Estimated by a model fitted to DFT

We ran ML-estimated r2SCAN+rVV10 on lead chloride (100) deposited on iron(II) fluoride (001) and found that its W_sep is 0.7 J/m^2.